Q: What does ML-DFT (r2SCAN) give for the (001) face of Co1 Er2 Ge2 (C2/m, No. 12)?
A: The r2SCAN-calculated adsorption energy E_ads for OH is -2.20 eV.

Task: estimate the ML-r²SCAN+rVV10 result for C2/m Al2O3(100) on P-3m1 Mg3Nb6O11(11-20) (remark: this method failed a lab check).
Answer: work of separation per unit area 1.41 J m-2

Task: estimate the ML-DFT (r2SCAN) result for Ag1 Ga1 O8 W2 (P2/c, No. 13) (evaluated at temperature T = 300 K).
Answer: lattice contribution to thermal conductivity in the isotopically pure limit 2.41 W/mK

Task: estimate the ML-DFT (r2SCAN) result for the (11-20) surface of KTlMgSnO4 (R3c) (from the bulk band edges).
Answer: VBM depth below vacuum 5.88 eV

Task: estimate the ML-r²SCAN+rVV10 and PBEsol+U result for K2TiSb2S6 (P43212).
Answer: static relative permittivity 35.8

Task: estimate the ML-r²SCAN+U result for Sr3Sn2O6 (R-3c) (at 300 K).
Answer: lattice contribution to thermal conductivity in the isotopically pure limit 2.20 W/mK

Task: estimate the ML-DFT (r2SCAN) result for In1 Y5 (P4/mmm, No. 123).
Answer: intraband plasma frequency 2.40 eV

Q: What does ML-DFT (r2SCAN) give for Al1 C1 Co2 Ni1 (P4/mmm, No. 123)?
A: The bulk modulus B is 220 GPa.